Estimated by a model fitted to DFT

When I4̄2m Cu₂CdSiTe₄(110) covered by I4̄2d AgInSe₂(110) is calculated with ML-r²SCAN+rVV10, the work of separation is 0.7 J m-2. When P6/mmm MgB2(0001) on Pnma BaH2(100) is calculated with ML-r²SCAN+rVV10 (remark: this method failed a lab check: work of separation), the work of separation is 2.1 J m-2.